Machine-learning estimates, not calculations

ML-predicted HSE06 run on monoclinic ZrO2, first-neighbour pair formed by Ga substituting for O and Ca at a site normally held by Zr finished: binding energy at E_F = mid-gap = 1.95 eV
ML-HSE06 run on tetragonal SrTiO3, Al on Ti's site next to Li on Ti's site finished: energy lowering upon pairing, Al_Ti(-1) + Li_Ti(-3) → Al_Ti–Li_Ti(-4) = -0.18 eV
surrogate HSE06 run on zinc-blende ZnS, Ag on Zn's site next to Ca on Zn's site finished: pair binding energy at total charge +1 = 0.11 eV
ML-predicted r2SCAN run on HfO2 [Pca21], diffusing Ru interstitials carrying total charge +4, polar orthorhombic finished: migration barrier = 3.08 eV
ML-predicted r2SCAN run on TiSi2, Zr_Si with a neighbouring V_Si, C54 finished: migration barrier = 1.53 eV
ML-predicted r2SCAN run on SiC [P63mc], vacancy-assisted W on Si sites (with V_Si) with charge +2, 4H finished: long-range migration barrier = 5.53 eV
ML-HSE06 run on wurtzite ZnO, substitutional magnesium on the zinc sublattice paired with yttrium on the zinc site finished: pair binding energy (Mg_Zn(0) + Y_Zn(+1) → Mg_Zn–Y_Zn(+1)) = 0.01 eV
surrogate HSE06 run on 2H-MoS2, vacant S site beside Si on the Mo site (remark: shallow levels aren't counted) finished: -1/-2 thermodynamic level (from VBM) = 1 eV
ML-estimated HSE06 run on wurtzite GaN [P63mc], P substituting for N next to Se at a N site finished: charge-conserving binding energy for P_N(0) + Se_N(+1) → P_N–Se_N(+1) = -0.02 eV
ML-predicted HSE06 run on θ-Al2O3, N on O's site next to interstitial C (remark: shallow levels aren't counted) finished: E(+2/+1) − E_VBM = 1.22 eV
ML-predicted HSE06 run on zinc-blende SiGe, first-neighbour pair formed by P occupying one Si site and Pt occupying one Ge site, an ordered alloy (remark: shallow levels aren't counted) finished: +1/0 level, VBM-referenced = 0.35 eV
surrogate HSE06 run on ZnTe [F-43m], Sn_Zn–V_Zn complex with charge 0, zinc-blende finished: energy barrier for diffusion (excluding formation) = 1.55 eV
ML-predicted HSE06 run on cubic Y2O3 [Ia-3], F_i interstitial beside Sc substituting for Y (remark: shallow levels aren't counted) finished: ε(-1/-2) referenced to the valence band edge = 5.62 eV
ML-estimated HSE06 run on In0.5Ga0.5As, with In and Ga in alternate (001) planes (the real alloy is mostly random), K on In's site next to interstitial H finished: binding energy (positive if they attract) (between neutral defects) = 1.32 eV
ML-HSE06 run on fluorite CeO2, first-neighbour pair formed by substitutional O on the Ce site and Mo substituting for Ce finished: binding energy with pair and constituents neutral = 1.35 eV
ML-predicted HSE06 run on bixbyite In2O3 [Ia-3], nitrogen substituting for oxygen next to a Li_i interstitial finished: fixed-charge binding energy (q = +3) = -0.54 eV
estimated HSE06 run on InGaZnO4 [P2/m], Be on Ga's site next to W on In's site, an ordered alloy finished: Fermi-level-dependent binding energy at the valence band's top = 0.05 eV
estimated HSE06 run on anatase TiO2, nearest-neighbor pair of Mg in place of one Ti atom and a La atom occupying a Ti site (remark: shallow levels aren't counted) finished: transition level below conduction band (+1/0) = 2.7 eV
ML-estimated HSE06 run on zinc-blende GaAs, Cu_Ga-La_Ga pair (remark: shallow levels aren't counted) finished: transition level above valence band (-1/-2) = 0.55 eV
ML-HSE06 run on β-Ga2O3 [C2/m], Na occupying one Ga site in the first coordination shell of one Na atom in place of a host Ga atom finished: neutral complex dissociation energy = 1.92 eV
ML-HSE06 run on rutile SnO2 [P42/mnm], complex of B on the Sn site and a Cu_i interstitial finished: binding energy, neutral complex from neutral partners = 3.57 eV
ML-estimated HSE06 run on diamond cubic Si, extra, interstitial hydrogen atom paired with a lithium interstitial finished: binding energy (positive if they attract) (between neutral defects) = 1.59 eV
ML-estimated HSE06 run on 2H-AlN, Fe on Al's site next to O on N's site finished: binding energy evaluated at mid-gap = 0.6 eV
ML-HSE06 run on YOF [R-3m], beryllium hopping via vacancies, rhombohedral, on Y's site, paired with a vacancy of Y, charge -4 finished: migration barrier = 2.44 eV
ML-estimated r2SCAN run on BAs [F-43m], interstitial La atom carrying total charge +3, zinc-blende finished: migration barrier = 2.37 eV
surrogate HSE06 run on 2H-WS2 [P63/mmc], Mg on W's site next to Si on S's site finished: binding energy (positive if they attract) (Mg_W(-2) + Si_S(-1) → Mg_W–Si_S(-3)) = -0.25 eV
ML-predicted HSE06 run on h-BN [P63/mmc], In_B-N_B complex finished: stabilization energy of the pair in In_B(0) + N_B(0) → In_B–N_B(0) = 0.92 eV
estimated HSE06 run on sinoite (Si2N2O), F on N's site next to Sr on Si's site finished: reaction energy gain for F_N(-2) + Sr_Si(-2) → F_N–Sr_Si(-4) = -0.45 eV
ML-HSE06 run on rhombohedral LaAlO3, Li_La-Li_La pair finished: reaction energy gain for Li_La(0) + Li_La(0) → Li_La–Li_La(0) = 1.51 eV
estimated HSE06 run on 2H-WSe2, N atom occupying a Se site next to Si at a W site (remark: shallow levels aren't counted) finished: thermodynamic charge transition level (-1/-2) from the valence band = 0.85 eV
estimated HSE06 run on Hf0.5Zr0.5O2 in hafnia's polar orthorhombic form, with Hf and Zr in alternate (001) planes, 1NN complex of one Be atom in place of a host Hf atom with the Al_Zr substitutional defect finished: binding energy (positive if they attract) (Al_Zr(-1) + Be_Hf(-2) → Al_Zr–Be_Hf(-3)) = 0.03 eV
ML-predicted r2SCAN run on Ge, +1 state of the Ru interstitial, diamond-cubic finished: activation energy for migration = 0.58 eV